Approximate values from a learned model for known or invented materials (not calculations)

Te4O9 (0001)/OsSb2 (010) interface / ML-r2SCAN+rVV10 (remark: this method failed a lab check) / work of separation per unit area: 0.40 J m-2
InGaAs (In fraction 0.25)/In0.75Al0.25As0.3125P0.6875 heterojunction on a (001) InP substrate / ML-HSE06 + SOC (remark: this method failed a lab check) / valence-band offset (In0.25Ga0.75As minus In0.75Al0.25As0.3125P0.6875): 0.48 eV